A fitted model's guesses for known or invented materials:

ML-r²SCAN+rVV10 run on a-Zr0.47Y0.21Lu0.2La0.12O1.735 (remark: a learned potential made the glass) finished: elastic modulus = 120 GPa
ML-r²SCAN run on BeMgN4Si2(010) in Pmn2_1 finished: valence band maximum below the vacuum level = 5.37 eV
ML-r²SCAN+rVV10 run on a-Ag22S36Sb25Te17 (remark: a learned potential made the glass) finished: mass per unit volume = 5.53 g/cm³
ML-r²SCAN+rVV10 on a learned potential's paths run on CsZnInAs2 in C2/m, Cs migration by the interstitial mechanism, charge: 3, path: the easiest finished: migration barrier = 0.30 eV
ML-r²SCAN+rVV10 run on Fm-3m BaSe(100) on Cmc21 Bi2SiO5(110) (remark: this method failed a lab check) finished: interface separation energy = 0.73 J/m2
ML-r²SCAN+rVV10 with HSE06 band edges run on TlNdSe2 in R-3m, Nd vacancy, in the growth that favours it most (remark: further charges may be stable) finished: formation energy with the Fermi level at midgap = -0.42 eV
ML-r²SCAN run on Co7Ge4 in P2_12_12 finished: ΔHf = 0.01 eV atom⁻¹
an ML model of a learned potential run on a-Se77Si23 finished: density (d) = 3.35 g/cm³
ML-HSE run on a-Si0.75Mg0.25OxNy (N/(N+O) = 0.24) (remark: a learned potential made the glass) finished: estimated band gap Eg including band-tail states = 4.55 eV
ML-r²SCAN run on Zr2CuP in P21/m, Cu and Zr on each other's sites, charge: 0 finished: antisite pair formation energy (nearby sites) = 3.62 eV
an ML model of a learned potential run on a-Si0.4Al0.37Ta0.23OxNy (N/(N+O) = 0.38) finished: density (d) = 4.33 g/cm³
ML-r²SCAN run on Ba2Ta2O5N in P4/nbm finished: shear modulus = 114 GPa
ML-r²SCAN+rVV10 run on HMoNa3OS4 in P6_3/mmc (remark: without LO-TO splitting) finished: highest phonon wavenumber at q = 0 (without LO–TO splitting) = 3073 cm⁻¹
ML-r²SCAN+rVV10 run on a-Y0.57K0.26Ga0.17O1.24 (remark: a learned potential made the glass) finished: ΔE_form = -3.15 eV atom⁻¹
ML-r²SCAN+rVV10 run on Fm-3m NaBr(100) deposited on P6_3/mmc InSe(0001) (remark: this method failed a lab check) finished: interface separation energy = 0.19 J/m2
ML-r²SCAN run on In in Ag at 800 K finished: ΔG_seg at grain boundaries = -0.11 eV
ML-HSE run on C20H22Mo2N2O8 in P-1 finished: electronic dielectric constant = 3.12
ML-r²SCAN run on Zr2Au4Zn3 in C2/m finished: intraband plasma frequency = 3.78 eV
ML-HSE06 + spin-orbit coupling run on In0.1875Al0.75Ga0.0625As/AlAs0.5625P0.4375 on GaAs0.625Sb0.375(001) (remark: this method failed a lab check) finished: valence band offset of the first layer with respect to the second layer = 0.17 eV
ML-r²SCAN with HSE06 band edges run on O4PtSe in C2/c, H_i center (remark: further charges may be stable) finished: E(0/+1) - E_VBM = 1.01 eV
ML-r²SCAN+rVV10 run on As2Te3 in P2_1/c finished: mean κ_lat at 300 K with no phonon–isotope scattering (r2SCAN phonon BTE) = 1.41 W/(m·K)
ML-r²SCAN run on a-Ge41P22Te37 (remark: a learned potential made the glass) finished: static dielectric constant = 29.2
ML-r²SCAN run on C4H10DyN3O12 in P-1, V_O^0 center, O-rich finished: energy of formation = 1.50 eV
an ML model of the study of adsorption in HSE06+D4 (starting from r²SCAN's structures) run on BaMg3Si2(11-3) in C2/m finished: E_ads of CO (HSE06+D4) = -0.97 eV
ML-r²SCAN run on La3Mg2Zn4 in C2/m finished: intraband plasma frequency = 2.95 eV
ML-HSE run on As4Ga2SnZn(101) in I-42m, from the bulk band edges finished: valence band maximum below the vacuum level = 5.10 eV
ML-HSE06 + spin-orbit coupling run on Hg0.6875Zn0.1875Mg0.125S0.0625Te0.9375/GaSb heterostructure, pseudomorphic on CdTe(110) (remark: this method failed a lab check) finished: conduction band offset of the second layer with respect to the first layer = 0.12 eV
an ML model of a dielectric-dependent hybrid + spin-orbit coupling run on LaInO3/ScLuO3 heterostructure, pseudomorphic on Ba0.5Pb0.5Zr0.5Sn0.5O3(001) (remark: this method failed a lab check) finished: conduction band offset of the second layer with respect to the first layer = 1.36 eV
ML-r²SCAN run on In3N2Sr2 in F-43m finished: intraband plasma frequency = 2.78 eV
ML-r²SCAN+rVV10 with HSE06 band edges run on P-43m Cu3NbSe4(110) deposited on P-4m2 HgCdTe2(100) [zincblende (110)] finished: valence band offset of the film with respect to the substrate = -0.26 eV
ML-r²SCAN+U run on Co3As5Ru2O20 in P1 finished: electron effective mass m* = 14.9 m0
an ML model of the study of a defect (r²SCAN+rVV10, against HSE06's band edges) run on In2SnTe in I-42d, Cr_In center (remark: further charges may be stable) finished: defect formation energy at mid-gap under the most favorable growth conditions = 1.65 eV